# Surrogate-model predictions

In14Ge22P64 glass by ML-r²SCAN+rVV10 (remark: a learned potential made the glass) → Young's modulus of elasticity 61 GPa
Hf14ZrNbO32 (P1) by ML-r²SCAN → total (electronic + ionic) dielectric constant 20.0
Bi(0001) on NaTaO3(010) (orthorhombic perovskite structure) by ML-r²SCAN+rVV10 with HSE06 band edges → n-type Schottky barrier height 1.12 eV
triclinic Ir6O10Ru9S15Se5 (P-1) by ML-r²SCAN, quasi-harmonic to first order → r2SCAN-calculated average linear thermal expansivity at T = 300 K 5.6 ×10⁻⁶ K⁻¹
Lu2Pd3Si5 (Ibam) by ML-r²SCAN → plasma frequency ωp 3.25 eV
rhombohedral AlGeTe (R-3m), Te interstitial migration, path: the easiest by ML-HSE06 on a learned potential's paths → migration energy ΔEm 0.39 eV
Cu2AsSe2Ti (Cmc21) by ML-r²SCAN+rVV10 → formation energy per atom -0.52 eV/atom
CuGaSe2(101) [I-42d] covered by Hf(10-11) [P63/mmc] by ML-r²SCAN+rVV10 (remark: this method failed a lab check) → ideal work of separation 2.70 J/m^2
monoclinic Cu2O5Si2 (P2/c) by ML-r²SCAN+U → estimated bandgap energy 2.35 eV
rhombohedral Al4Zr5 intermetallic (R-3m), (11-20) face by ML-r²SCAN → work function 4.09 eV
amorphous Si72Ba22Fe6 oxynitride with 54% N by ML-r²SCAN+rVV10 (remark: a learned potential made the glass) → formation energy per atom (E_form) -1.97 eV/atom
cubic CuNOTi (Fm-3) by ML-r²SCAN → ion-clamped dielectric constant 14.0